Estimates from a network trained on simulations for possibly hypothetical materials (not first-principles results):

ML-r2SCAN+rVV10 predicts that Sn₀.₈₇In₀.₁₃Ox glass (remark: a learned potential made the glass) has a formation energy of -1.74 eV per atom.
ML-r2SCAN+rVV10 predicts that Zn₀.₆Sn₀.₂₂Ga₀.₁₈O₁.₃₁ glass (remark: a learned potential made the glass) has a formation energy of -1.70 eV per atom.